A fitted model's guesses for possibly hypothetical materials (not simulated directly):

crystal & symmetry & case & functional & remark & result \\
\hline
orthorhombic Be₃GeB₂(011) surface & Pnma & - & ML-DFT (r2SCAN) & - & work function 4.1 eV \\
monoclinic Tm₂S₃ & P2₁/m & N on the S site (N(S)) & an ML model of the study of a defect (r2SCAN, against HSE06's band edges) & further charges may be stable & defect's formation energy in mid-gap, under the growth that favours it 1.6 eV \\